Rough figures, taken from calculations and perturbed at random

Within approximate HSE, the v_Zr-Ta_Zr complex in m-zirconium dioxide (remark: v_Zr can rearrange into a lower defect) is found to have a binding energy for Fermi level at the conduction band minimum (> 0 is attractive) of 0.58 eV.
The La_Hf-Al_Hf complex in ferroelectric orthorhombic hafnia was studied in approximate HSE (remark: the host may rearrange around Al_Hf–La_Hf(+1); the host may rearrange around La_Hf(+1)), where its binding energy for Al_Hf[0] + La_Hf[1+] → (Al_Hf-La_Hf)[1+] (> 0 is attractive) equals 1.28 eV.